According to ML-HSE06 + SOC, the junction between SiGe (Ge content 62.5%) and MgS, strained to Ge (001) (remark: this method failed a lab check) has a VBM of Si$_{0.375}$Ge$_{0.625}$ relative to MgS of 2.45 eV.

At the ML-r2SCAN+rVV10 level, triclinic C$_{24}$H$_{26}$Cr (P$\bar{1}$) shows an effective hole mass of 25.0 mₑ.

According to ML-r2SCAN, tetragonal Na$_{2}$TeO$_{4}$ (P4$_{1}$22) (remark: without LO-TO splitting) has an ω$_{max}$(Γ) of 764 cm⁻¹.

At the ML-RPBE level, a (01$\bar{1}$4)-oriented surface of trigonal Hg$_{3}$TiS$_{2}$F$_{6}$ (P$\bar{3}$m1) shows a ΔE$_{ads}$(CH$_{3}$) at the RPBE level of 1.44 eV.

At the ML-r2SCAN+rVV10 level, orthorhombic Ba$_{3}$Zn (Cmcm) shows a plasma frequency of 1.73 eV.

At the ML-r2SCAN+rVV10 level, amorphous Zr44La38Al18 oxide (remark: a learned potential made the glass) shows a formation energy relative to the pure elements of -3.65 eV per atom.

At the ML-r2SCAN level, paired Mn-on-Cr and Cr-on-Mn antisites in MnAlCrO$_{4}$ spinel (Imma) (charge: 0) shows an energy required to interchange two atoms on nearby lattice sites of 1.24 eV.

At the ML-HSE06 level, triclinic LaHfBi$_{2}$SbC$_{3}$O$_{15}$ (P$\bar{1}$) shows an estimated VBM–CBM gap of 4.75 eV.

According to ML-HSE06, cubic CaCdZr$_{2}$N$_{4}$ (Pa$\bar{3}$) has an estimated VBM–CBM gap of 1.80 eV.

At the ML-r2SCAN with hybrid band edges level, amorphous Al0.8Si0.2O1.6 on InAs (remark: a learned potential made the glass; this method failed a lab check) shows a ΔE$_{c}$ (Al$_{0.8}$Si$_{0.2}$O$_{1.6}$ minus InAs) of 3.98 eV.

At the ML-PBEsol level, tetragonal VFAl (P4/nmm) shows an enthalpy of formation of -1.34 eV per atom.

At the ML-r2SCAN+rVV10 level, a (10$\bar{1}$2)-oriented surface of hexagonal ScHfAsP (P6$_{3}$/mmc) shows a work function of 3.49 eV.

According to an ML model of the study of adsorption in HSE06+D4 (starting from r2SCAN's structures), a (010)-oriented surface of orthorhombic HfMg$_{3}$N$_{2}$ (Amm2) has a HSE06-D4 adsorption energy of CO of -1.62 eV.

According to ML-HSE06, on the structure from r2SCAN, monoclinic LaSmSiO$_{5}$ (C2/m) has a HSE06 electronic dielectric constant of 3.43.

According to ML-HSE06 + SOC, the junction between GaAsSb (Sb content 18.75%) and SiGe (Ge content 28.125%), strained to Ge (001) (remark: this method failed a lab check) has a VBM of GaAs$_{0.8125}$Sb$_{0.1875}$ relative to Si$_{0.71875}$Ge$_{0.28125}$ of 0.17 eV.

At the ML-r2SCAN level, paired Al-on-Ge and Ge-on-Al antisites in hexagonal La$_{3}$MnAl$_{3}$Ge$_{2}$ (P$\bar{6}$2m) (charge: 0) shows an energy required to interchange two atoms on nearby lattice sites of 0.48 eV.

According to ML-r2SCAN, a PbCd/ZrO$_{2}$ gate stack (remark: a learned potential made the glass) has an unrelaxed work of separation of 0.34 J/m^2.

At the ML-r2SCAN level, a crystalline Mo$_{3}$Be/HfSiO$_{4}$ gate stack, interfacial oxygen 7 nm⁻² (remark: a learned potential made the glass; this method failed a lab check) shows an effective work function of 4.73 eV.

At the ML-HSE06 level, orthorhombic NaCaO(OH) (Cmcm) shows an estimated VBM–CBM gap of 4.70 eV.

According to ML-r2SCAN, quasi-harmonic to first order, tetragonal Po$_{2}$GeO$_{6}$ (P4$_{2}$/mnm) has a direction-averaged linear expansion coefficient α$_{L}$(300 K) computed with the r2SCAN functional of 8.1 ppm/K.

According to ML-r2SCAN, Fe solute in Co at 400 K has a free energy of solute segregation to grain boundaries of -0.17 eV.

According to ML-r2SCAN+rVV10, amorphous Hf–Si–O (19 at.% Hf, 14.3 at.% Si and 66.7 at.% O) (remark: a learned potential made the glass) has a formation energy relative to the pure elements of -3.36 eV per atom.

At the ML-r2SCAN level, In2CrS4 (Imma) (remark: without LO-TO splitting) shows an ω$_{max}$(Γ) of 343 cm⁻¹.

According to ML-r2SCAN+rVV10, Pm-3m SrZrO3(110) on F-43m BP(100) (remark: this method failed a lab check) has an interfacial work of separation of 1.90 J/m^2.